Estimates, from a fitted model

Columns: ML-estimated shear modulus G [GPa]; ML-estimated compression modulus [GPa]; ML-estimated formation enthalpy [eV/atom]
TlCdCuF5 = 19, 42.1, -2.0
Al0.11Ge0.89 = 40, 68, -0.02
Ni3.792Ge0.8Co2.528W0.88 = 90, 226, -0.14
Al0.8Co6.32Ru0.264W0.616 = 90, 203, -0.09
In2.925Ca0.081Mg0.069Bi1.9Si2.91Ge0.09O12 (Ia-3d) = 56, 117, -2.3
TaBa2 (P6222) = 10, 20.3, 0.21
TiCoNi = 72, 182, -0.37
K3YSi2S7 = 15, 26.6, -1.5